Values estimated by a neural network for real and hypothetical materials:

crystal & symmetry & system & method & result \\
\hline
(110)-oriented Cd1 Ge1 Te4 Tl2 surface & #121 & from the bulk band edges & ML-r2SCAN+rVV10 & valence band maximum below the vacuum level 4.31 eV \\
Ce1 Cs3 Lu2 S15 Y6 & #42 & - & ML-r2SCAN+rVV10 & electron effective mass 0.74 m_0 \\
Dy2 Se1 Sn1 & #15 & - & ML-DFT (r2SCAN) & bulk resistivity at room temperature 35.2 micro-ohm cm \\
N5 Ta1 Y2 Zn2 & #1 & - & ML-hybrid DFT (HSE06) & estimated electronic band gap 2.41 eV \\